Properties predicted by machine learning (not calculations):

Crystal  Symmetry  Case  Method  Result
tetragonal LaTh5Ga4  P4/mmm  -  ML-DFT-r2SCAN  permittivity at 633 nm (ε2) 29.5
monoclinic K5AgCl6  C2/m  -  ML-r²SCAN + SOC  valence spin splitting 0.00 meV
orthorhombic BaCaMgSbP  Cmc2_1  300 K  ML-r²SCAN+rVV10  isochoric heat capacity 1.31 MJ/(m³ K)
orthorhombic SO3  Ama2  -  ML-r²SCAN+rVV10 and r²SCAN  total infrared intensity 2549 km/mol
tetragonal Sr3AlSn2Ge  P4/mbm  -  ML-DFT-r2SCAN  sunlight absorbed by an opaque piece 53.8 %
orthorhombic Ca6Mg5Si3NiAg13  Pmm2  -  ML-DFT-r2SCAN  longitudinal sound speed 4.16 km/s
tetragonal BaSr2Zr2GeO9  P4/mmm  -  ML-r²SCAN+rVV10  density 6.02 g/cm³
La3Mg8  Immm  -  ML-DFT-r2SCAN  reflectance (633 nm) 66.8 %